Approximate values from a learned model for known or invented materials (not simulated directly):

Sb3Te4F [R-3m]
functional: ML-DFT (r2SCAN)
hole effective mass: 0.243 m_0

interface between amorphous Si0.7Ca0.3O1.7 and 4H-SiC
functional: ML-r²SCAN with hybrid band edges
remark: a learned potential made the glass; this method failed a lab check
electron barrier height: 2.27 eV

VWNi2Pd2 [Pmm2]
functional: ML-DFT (r2SCAN)
shear modulus of elasticity: 91 GPa

amorphous As18Ga17Te51Se14
functional: ML-r²SCAN+D3
remark: a learned potential made the glass
ΔEf: -0.10 eV/atom

amorphous Si64Hf31B5 oxynitride with 56% N
functional: ML-r²SCAN+rVV10
remark: a learned potential made the glass
energy of formation: -2.03 eV/atom

interface of Ga0.1875In0.8125As with Cd0.3125Hg0.6875S (substrate: InP(001))
functional: ML-HSE06 + SOC
remark: this method failed a lab check
hole barrier from In0.8125Ga0.1875As into Hg0.6875Cd0.3125S: 0.77 eV

Ti2AlGa3Pt4 [F-43m]
functional: ML-DFT (r2SCAN)
estimated band gap Eg: 0.00 eV

SrCaSi [Pnma], P on Si's site
functional: ML-hybrid DFT (HSE06)
remark: further charges may be stable
(1+/0) level relative to the valence band maximum: 0.85 eV

Li4CaV7NiO15 [C2/c]
functional: ML-r²SCAN+U
bulk modulus K: 149 GPa

Nb7Mo [I4/mmm], (103) surface
functional: ML-DFT (r2SCAN)
DFT-r2SCAN adsorption energy of atomic chlorine: -2.66 eV

Rb2Sn2SbAs [P3m1]
functional: ML-r²SCAN+rVV10
ΔHf: -0.43 eV/atom

Ba4Gd2TaSbO12 [I4/m]
functional: ML-hybrid DFT (HSE06)
optical dielectric constant: 3.99

interface of Ga0.5625In0.4375As with AlP0.6875As0.3125 (substrate: InP(110))
functional: ML-HSE06 + SOC
remark: this method failed a lab check
electron barrier from In0.4375Ga0.5625As into AlAs0.3125P0.6875: 0.39 eV

amorphous Al58Mo42 oxide
functional: ML-r²SCAN with HSE06's shift
remark: a learned potential made the glass; this method failed a lab check
estimated optical band gap (Tauc): 4.07 eV

Re (0001) bonded to B-ended ScB2 (0001) (aluminium diboride type)
functional: ML-r²SCAN+rVV10
remark: this method failed a lab check
work of separation: 6.01 J/m2

Rb3AuH4 [Pmmn]
functional: ML-r²SCAN+rVV10
remark: without LO-TO splitting
highest phonon wavenumber at q = 0 (without LO–TO splitting): 1760 1/cm